Estimates, from a fitted model

# ML-estimated work function [electronvolts]; ML-estimated enthalpy of formation from the elements [eV per atom]
La$_{0.85}$Ce$_{0.15}$Ta$_{5.86}$ = 3.2, 0.05
As2C = 4.7, 0.40
NaFeP (P4/nmm) = 2.7, -0.54
P$_{0.9}$Si$_{0.1}$ (Cmce) = 4.8, -0.11
Sr0.7Tb0.3B6 (Pm-3m) = 2.9, -0.43
Gd$_6$W$_{10}$O$_{39}$ = 5.0, -2.70
AlH$_9$C$_3$ = 4.9, -0.14
Bi$_{1.7}$Sb$_{0.3}$Te$_{1.85}$Se$_{1.15}$ = 5.1, -0.21